Rough figures, taken from calculations and perturbed at random.

Result for As on Ge's site next to a vacancy of O in rutile GeO2 (P42/mnm), approximate r²SCAN level, lowest energy found relative to the nearest pair (charge +3, 3.45 Å apart): -0.37 eV.
Approximate r²SCAN puts the upper bound on the migration barrier (in all three dimensions) for Zn_i migration in hexagonal La2O3 (P-3m1, no. 164, q = 0) at 2.30 eV.
If you need the segregation energy (from the interior of Si) for H_i at the Ge/Si(001) heterointerface (at a coverage of 1.69 × 10¹⁴ atoms cm⁻²), approximate HSE06 gives 0.0 eV.
Note on the PbTiO3/AgNbO3 heterojunction on a (001) AgNbO3 substrate (remark: this method failed a lab check: barrier for electrons): electron barrier from the first layer into the second with approximate dielectric-dependent hybrid+SOC is -0.50 eV.
Estimated transition level above valence band (+1/0) for a defect pair of As on the Ga site and N substituting for As (AsGa–NAs) in cubic GaAs (remark: at or just beyond a band edge in HSE06) (approximate r²SCAN): about -0.64 eV.
According to approximate r²SCAN, the energy relative to the main interface site (in place of Si, in the fifth atomic layer of Si) for S in place of Ge or Si at the interface of Ge on Si(110) (1.59×10¹⁴ per cm²) equals about 0.2 eV.
Density functional theory with approximate r²SCAN puts the transition level above valence band (+1/0) for a defect pair of Hf substituting for Si and the N vacancy (HfSi–VN) in beta-Si3N4 (P63/m, no. 176) at 1.83 eV.
In the approximate r²SCAN description of Cu_i migration in zinc-blende ZnS (F-43m, no. 216, q = +1), the migration barrier (in all three dimensions) is about 0.49 eV.
Evaluating the binding energy (positive if they attract) (between neutral defects) for a defect pair of the Se vacancy and the H interstitial (V_Se–H_i) in zinc-blende ZnSe (F-43m, no. 216) with approximate HSE06 gives 2.8 eV.
We report the approximate r²SCAN vacancy formation energy for vacancy-assisted diffusion of substitutional Zr on Pt sites in fcc Pt (Fm-3m, no. 225) as 0.47 eV.
For reference, the approximate r²SCAN migration barrier (in all three dimensions) for He_i migration in zinc-blende BN (F-43m, no. 216, q = 0) is about 2.32 eV.
